Every entry in this file is a machine-learned estimate of what the listed functional would return, not a calculated or measured result. Some random noise has been added.

Next is one Mg atom in place of a host Si atom at the boundary between Si(001) and a film of amorphous Zr0.9Y0.1O1.95 (remark: an idealized interface; a learned potential made the glass), where ML-predicted r2SCAN puts the segregation energy (minimum dopant energy over interface sites minus its energy within the semiconductor) at about -2.03 eV.
The ML-predicted r2SCAN number for the dopant segregation energy (positive if the dopant prefers the semiconductor interior to every interface site) of Se substituting for Si at the Hf2Cu (relaxed from COD 1524980)/Si(110) interface (remark: an idealized interface) is about -2.4 eV.
Density functional theory with ML-predicted HSE06 puts the defect binding energy (pair and separate parts all uncharged, positive means bound) for the Cu_Ga substitutional defect and a single C interstitial in adjacent positions in the In0.5Ga0.5As, with In and Ga in alternate (001) planes (the real alloy is mostly random) lattice at about 1.21 eV.
The value we adopt for the ML-predicted r2SCAN interfacial segregation energy (energy at the preferred interface site, taking the semiconductor interior as zero) of one Te atom in place of a host Si atom at the Co/SiGe(110) interface (remark: an idealized interface) is -1.7 eV.
Within the ML-predicted HSE06 approximation, the defect-pair binding energy for an interstitial Ni atom as a nearest neighbour of substitutional Re on the Ge site in SiGe (F-43m) (remark: all defects neutral) takes the value about 1.25 eV.
The neutral complex binding energy obtained with ML-predicted HSE06 for the first-neighbour pair formed by substitutional Au on the Si site and Se substituting for N in Si3N4 is about 6.3 eV.
The ML-predicted r2SCAN data give the segregation energy (best interface site versus semiconductor bulk, negative values favour pile-up) for a single Zn atom replacing Si at the interface between HfSn and Si(001) (remark: an idealized interface) as -1.7 eV.
The ML-predicted r2SCAN functional places the work of separation (relaxed, with the impurity staying on whichever surface gives the lower energy) for Sb(0001) on C40-type TaSi2(10-11) with S impurities at 3.4e14 cm⁻² between them (remark: not checked against measurements) at about 0.1 J/m2.
The entry for Ta(110)/tetragonal zirconia-type ZrO2(001) with 1.2e15 atoms/cm² of S between film and substrate (remark: this method failed a lab check: a work of adhesion's change between two substrates) records the ML-predicted r2SCAN+rVV10 relaxed interfacial work of separation as about 0.6 J/m².
The ML-predicted HSE06 value of the neutral complex binding energy for the Ru_i defect adjacent to Sr on the Zr sublattice in monoclinic ZrO2 is 4.8 eV.
This section concerns a pair of adjacent defects in SiGe, ordered as zinc blende (the real alloy is random) comprising substitutional Cd on the Si site and an interstitial Ta atom, whose binding energy (energy released when two neutral defects form a neutral pair) in ML-predicted HSE06 is about 1.5 eV.
The ML-predicted HSE06 value of the binding energy (neutral pair relative to its separate neutral parts, positive if bound) for an extra Cu atom between lattice sites paired with Na on the Ge sublattice at nearest-neighbour distance in GeO2 (P3121) is 5.65 eV.
ML-predicted r2SCAN segregation energy (energy change on moving the dopant from inside the semiconductor to its most stable interface site) for substitutional Mg on the Ge site where ScIr2 (relaxed from COD 2310175) meets Ge(111) (remark: an idealized interface): about -1.50 eV.
In ML-predicted r2SCAN, the segregation energy (dopant energy at the best interface site minus that inside the semiconductor) associated with the C-on-Si substitution in the interfacial region of TaC (rock salt)/SiGe(110) (remark: an idealized interface) is -2.1 eV.
Entry for an interface between Sc (hcp) and Si(001) containing interstitial Li (remark: an idealized interface): ML-predicted r2SCAN segregation energy (final minus initial energy as the dopant leaves the semiconductor interior for the best interface site) = -0.7 eV.
Note on an extra Cu atom between lattice sites at the interface of Si(111) with an overlayer of Cd (remark: an idealized interface): interface segregation energy (lowest-energy interface site minus semiconductor bulk site) with ML-predicted r2SCAN is -0.8 eV.
For the interface between Pt(111) and Ga-ended Ti2GaC(0001) (211 MAX structure) containing a sheet density of 1.2e15 F atoms per cm² (remark: not checked against measurements), the relaxed work of separation (cost per unit area of detaching the film, with the impurity on the more favourable face) expected from ML-predicted r2SCAN is 1.9 J/m².
ML-predicted HSE06 puts the binding energy (separated minus paired, all defects neutral) for one Mo atom in an interstitial position with an interstitial W atom as its nearest neighbour in silicon at about 1.5 eV.
